cubic PuAcNa2O6 (Fm-3m); ML-DFT (r2SCAN); volumetric mass density 6.40 g/cm3
tetragonal BiNb2Ti (P4/nmm); ML-DFT (r2SCAN); volumetric mass density 8.49 g/cm3
cubic In7Al (Fm-3m); ML-DFT (r2SCAN); volumetric mass density 6.89 g/cm3
orthorhombic CoV7Se5 (Cmc21); ML-DFT (r2SCAN); volumetric mass density 5.91 g/cm3